Task: estimate the ML-r2SCAN+rVV10 result for rhombohedral RhF (R-3m).
Answer: least unscreened plasma energy over polarisations 0.62 eV